- monoclinic ScAl3N4 (010) [wurtzite (11-20)] deposited on monoclinic MgWO4 (010): ML-r²SCAN+rVV10 with HSE06 band edges barrier height for holes going from ScAl3N4 to MgWO4 2.1 eV
- F-43m CdS(111)A on R-3m Sb2Te2Se(0001): ML-r²SCAN+rVV10 with HSE06 band edges barrier height for holes going from CdS to Sb2Te2Se -0.6 eV
- cubic ZnTe (111)B deposited on cubic Rb2O (111), fit 2: ML-r²SCAN+rVV10 with HSE06 band edges barrier height for holes going from ZnTe to Rb2O 0.1 eV
- cubic CrN (100) deposited on cubic Ge (100): ML-r²SCAN+rVV10 with HSE06 band edges barrier height for holes going from CrN to Ge -1.1 eV
- cubic HgF2 (111) deposited on tetragonal KAgO (110): ML-r²SCAN+rVV10 with HSE06 band edges barrier height for holes going from HgF2 to KAgO -1.9 eV
- R-3 BiI3(0001) on F-43m GaAs(110): ML-r²SCAN+rVV10 with HSE06 band edges barrier height for holes going from BiI3 to GaAs -1.7 eV
- Fd-3m ZnRh2O4(111) on Pmc21 AlInN2(110) [wurtzite (10-10)]: ML-r²SCAN+rVV10 with HSE06 band edges barrier height for holes going from ZnRh2O4 to AlInN2 -0.1 eV
- rhombohedral YOF (0001) deposited on rhombohedral Ba3P2O8 (0001): ML-r²SCAN+rVV10 with HSE06 band edges barrier height for holes going from YOF to Ba3P2O8 -2.2 eV
- hexagonal CaAgAs (10-10) deposited on tetragonal Sr3SiO5 (101): ML-r²SCAN+rVV10 with HSE06 band edges barrier height for holes going from CaAgAs to Sr3SiO5 3.5 eV
- trigonal SrMg2Sb2 (0001) deposited on tetragonal BaAl2Te4 (100): ML-r²SCAN+rVV10 with HSE06 band edges barrier height for holes going from SrMg2Sb2 to BaAl2Te4 1.8 eV
- cubic CrN (100) deposited on tetragonal Hg2GeSe4 (001): ML-r²SCAN+rVV10 with HSE06 band edges barrier height for holes going from CrN to Hg2GeSe4 0.4 eV
- monoclinic ZrSe3 (001) deposited on tetragonal Pr2O2Te (101): ML-r²SCAN+rVV10 with HSE06 band edges (remark: 4f levels left out) barrier height for holes going from ZrSe3 to Pr2O2Te -0.7 eV
- TiO2 (110) (P42/mnm) deposited on cubic Mg2Ge (110), fit 2: ML-r²SCAN+rVV10 with HSE06 band edges barrier height for holes going from TiO2 to Mg2Ge -3.0 eV
- tetragonal Sr3Ti2O7 (001) deposited on hexagonal BaAgP (10-10): ML-r²SCAN+rVV10 with HSE06 band edges barrier height for holes going from Sr3Ti2O7 to BaAgP -2.5 eV
- I4/mcm Ba3SiO5(112) on F-43m InP(110): ML-r²SCAN+rVV10 with HSE06 band edges barrier height for holes going from Ba3SiO5 to InP -0.1 eV
- cubic GaP (110) deposited on orthorhombic Zn2PN3 (100): ML-r²SCAN+rVV10 with HSE06 band edges barrier height for holes going from GaP to Zn2PN3 1.1 eV